Surrogate-model predictions.

According to ML-r2SCAN+U, a (303̄2)-oriented surface of V₂Al₄O₁₁ (P321) has an ionisation energy of 7.65 eV.
According to ML-DFT (r2SCAN), PdSb on InAs(110) has a specific interfacial energy of 0.60 J/m^2.
At the ML-DFT (r2SCAN) level, MnCu₃Se₂S₂ (P321) shows a shear modulus of elasticity of 18.4 GPa.
According to ML-DFT (r2SCAN), Ir₅Ti₄Zr (C2/m) has a ħω_p of 3.22 eV.